Surrogate-model predictions

| Compound | Method | Remark | W_sep [J/m2] |
|---|---|---|---|
| LuMg (100) on ScB₂ (11-20) | ML-estimated r²SCAN+rVV10 | - | 3.41 |
| P-3m1 MgI2(0001) on P42/nmc ZrO2(100) | ML-estimated r²SCAN+rVV10 | - | 0.39 |
| Li (111) on Nb₃Pt (111) | ML-estimated r²SCAN+rVV10 | - | 2.51 |
| Pm-3m LuMg(100) on P63mc CdSe(10-10) | ML-estimated r²SCAN+rVV10 | this method failed a lab check: work of separation | 2.25 |
| Au (001) on a CaO (110) (rock salt type) substrate | ML-estimated r²SCAN+rVV10 | this method failed a lab check: a work of adhesion's change between two substrates | 1.31 |
| SiC (100) [F-43m] on MnO₂ (100) | ML-estimated r²SCAN+rVV10 | - | 4.08 |
| P6422 TaSi2(10-10) on P63/mmc Ta2GaC(0001) | ML-estimated r²SCAN+rVV10 | - | 4.27 |
| cubic GaN (110) on NaBr (100) | ML-estimated r²SCAN+rVV10 | - | 0.39 |
| AlGaAs₂ (100) [zincblende (110)] on SrHfO₃ (010) | ML-estimated r²SCAN+rVV10 | - | 1.36 |
| P63/mmc Tc(10-11) on I4/mmm HfH2(101) | ML-estimated r²SCAN+rVV10 | - | 3.91 |
| Li (100) on PtAl (111) | ML-estimated r²SCAN+rVV10 | - | 2.82 |
| Cr (100) on Sr₂Si (001) | ML-estimated r²SCAN+rVV10 | this method failed a lab check: work of separation | 1.44 |
| V₅Si₃ (100) on MgSb₂O₆ (100) | ML-estimated r²SCAN+rVV10 | this method failed a lab check: work of separation | 3.97 |
| P-4m2 InGaP2(112) [zincblende (110)] on Cmc21 BaMgF4(010) | ML-estimated r²SCAN+rVV10 | - | 0.66 |
| VN (100) on TbTe (100) | ML-estimated r²SCAN+rVV10 | - | 1.04 |
| SrNbO₃ (100) on LaInO₃ (100) | ML-estimated r²SCAN+rVV10 | this method failed a lab check: work of separation | 2.77 |
| Pm-3m Fe4N(111) on P63/mmc Os(0001) | ML-estimated r²SCAN+rVV10 | - | 5.98 |
| Ir(111) on TaN-ended Ta2N(11−21) (ε-Fe2N structure) | ML-estimated r²SCAN+rVV10 | this method has passed no lab check, and failed one on pairs that react | 5.25 |
| CuS (0001) on BaMg₂P₂ (0001) | ML-estimated r²SCAN+rVV10 | this method failed a lab check: work of separation | 1.21 |
| B₆As (0001) on TlI (010) | ML-estimated r²SCAN+rVV10 | - | 0.9 |
| Fe (110) on Ta₂N (10-10) | ML-estimated r²SCAN+rVV10 | - | 3.99 |
| Pm-3m PdCu3(100) on I4/m Hf5Te4(100) | ML-estimated r²SCAN+rVV10 | - | 1.66 |
| Sn(100) on NaTaO3(010) (orthorhombic perovskite structure) | ML-estimated r²SCAN+rVV10 | this method failed a lab check: a work of adhesion's change between two substrates | 0.48 |
| SrNb₄O₆ (001) on ScNi₂ (111) | ML-estimated r²SCAN+rVV10 | - | 2.4 |